# Machine-learning estimates for materials that may not exist

ML-r2SCAN gives a dilute La impurity in Ta (tantalum metal) (No. 229) a heat of solution from its element of 2.89 eV. ML-RPBE predicts that a (010)-oriented surface of Pr₃Ta₃Ni₇B₃ (No. 62) has an adsorption energy of C by RPBE of 1.51 eV. ML-r2SCAN+rVV10 with HSE06 band edges predicts that P42/mnm MgF2(100) on F-43m CuI(110) has a valence offset (film less substrate) of -6.02 eV. ML-r2SCAN+rVV10 with HSE06 band edges gives a film of CaCd₂Sb₂ (0001) (P3̄m1) on MnPS₃ (001) (C2/m) a valence offset (film less substrate) of 2.70 eV. ML-r2SCAN gives the (10-1) surface of Pa3Pd7O4 (C2/m) a work function of 3.82 eV. ML-r2SCAN predicts that Hf₅Tl₂B₈ (No. 187) has a shear modulus of 109 GPa. ML-r2SCAN gives a crystalline AuScN₂ electrode on HfO₂ (remark: a learned potential made the glass) a unrelaxed work of separation of 2.21 J/m². ML-r2SCAN+rVV10 gives Na₂S (110) (Fm3̄m) grown on InGaSb₂ (100) (P4̄m2) [zincblende (110)] (remark: this method failed a lab check) a work of separation of 0.68 J/m². ML-HSE06+SOC predicts that a Ga₀.₆₈₇₅In₀.₃₁₂₅As/Al₀.₃₇₅In₀.₆₂₅P heterostructure (substrate: In₀.₂₅Al₀.₇₅P(001)) (remark: this method failed a lab check) has a hole barrier from the first layer into the second of 0.76 eV. ML-r2SCAN+rVV10 predicts that La-Si-Hf-O glass (cation ratio La:Si:Hf = 70:19:11) (remark: a learned potential made the glass) has a Young's modulus of 84 GPa. ML-r2SCAN gives Ga₄PtAl₅ (No. 123) a plasma frequency of 8.49 eV. ML-r2SCAN gives a (211)-oriented surface of Gd₄PbSb₂ (No. 122) a surface energy of 0.97 J/m².